Estimates, from a fitted model

Each compound, then its ML-estimated band gap [electron volts]
Cs2Ga2CoAg6S8: 1.8
Ag₀.₅Li₀.₅LaGeS₄: 2.8
Ca₈Hg₃Nd₃S₁₈: 2.4
Cs₇GdHg₉Se₁₂S₂: 1.9
Zn1.97Ni0.03GeO4 (space group R-3): 4.7
K2PdBr3.33Cl0.67: 1.7
Sn₀.₉₄Ba₀.₀₆S (space group Fm3̄m, cubic): 1.0
Na₃CdBiSe₄: 1.5
CsAuI₁.₈Fe₁.₂: 1.6
RbGdGeS4 (space group P21): 3.4
Cs₃Bi₀.₃Sb₁.₇Br₉ (space group P3̄m1, trigonal): 2.5
Sr₃Bi₂S₈: 1.6
Cs₂IAgCl₂: 3.7
Mg₀.₂Ti₂Cu₀.₈O₅: 2.2
Cs₃Sb₀.₇₃Bi₁.₂₇Cl₉: 2.8
Zr0.79Mn0.21S2.92: 1.6
GaH₆Cl₃O₃: 6.3
K₂NaVS₄: 2.2
Ba3Mg0.98Mn0.02Ta2O9: 4.1
Be₀.₄Hg₀.₆S: 2.0
NdCsSnSe4: 2.0
MnB₂(SN)₂: 2.6
Zn₁.₆₈₅In₂.₂₁Se₄.₉S₀.₁: 1.9
CuNb₀.₄Ta₀.₆N₂: 1.4